Surrogate-model predictions for materials that may not exist

ML-DFT-r2SCAN run on In2 Sc1 Zr1 [P4/mmm] finished: shear modulus μ = 50 GPa
ML-r²SCAN with HSE06 band edges run on As1 P1 Si1 Zn1 [Cc], Al interstitial defect (Al_i), under the most favorable growth conditions for the defect (remark: further charges may be stable) finished: defect formation energy E^f for a mid-gap Fermi level = 3.8 eV
ML-r²SCAN+U run on F12 Fe2 Mn2 Sr1 Zn1 [P-1] finished: effective mass of holes = 32 m₀
ML-DFT-HSE06 run on NdCuS2 [P2_1/c], Dy-on-Cu substitution (remark: further charges may be stable; 4f levels left out) finished: E(+1/0) - E_VBM = 2.0 eV
ML-DFT-r2SCAN run on Mg3Fe/a-Al2O3 interface (remark: a learned potential made the glass) finished: unrelaxed work of adhesion = 1.5 J m⁻²
ML-r²SCAN+rVV10 run on ZrSe6Cl6 [Pbcm] finished: effective mass of holes = 3 m₀
ML-DFT-HSE06 run on Ag1 Cr1 Te4 Ti1 [C2/m] finished: predicted E_gap = 0.0 eV
ML-HSE06 + SOC run on HgS/Al0.875Ga0.125P on GaAs(001) (remark: this method failed a lab check) finished: conduction-band edge of the second layer above that of the first layer = 1.1 eV
ML-DFT-r2SCAN run on Ba3 Mn2 S7 [I4/mmm] finished: ΔEf = -1.6 eV per atom
ML-r²SCAN+rVV10 run on Pt8 Ta1 [P-1] finished: predicted E_gap = 0.0 eV
ML-r²SCAN+rVV10 run on monolayer WSSe (Se side down) on TiS2 finished: rigid work of separation = 0.3 J m⁻²
ML-DFT-r2SCAN run on La impurity in Ag at T = 800 K finished: grain boundary segregation free energy = -0.9 eV
ML-r²SCAN with hybrid band edges run on a-TbO1.29N0.14/GaN heterojunction (remark: a learned potential made the glass; this method failed a lab check; 4f levels left out) finished: conduction band offset (insulator relative to the semiconductor) = 1.2 eV
ML-r²SCAN with HSE06's shift run on a-Al0.54Si0.3Hf0.16O1.73 (remark: a learned potential made the glass; this method failed a lab check) finished: predicted Tauc optical gap = 6.1 eV
ML-DFT-HSE06 run on BaIn2O4 [I41/a], (110) surface, from the bulk band edges finished: ionization potential (IP) = 5.7 eV
ML-r²SCAN with HSE06 band edges run on Ca2 Cd1 O3 [Cmcm], O vacancy defect (VO), under the most favorable growth conditions for the defect (remark: further charges may be stable) finished: defect formation energy E^f for a mid-gap Fermi level = 1.1 eV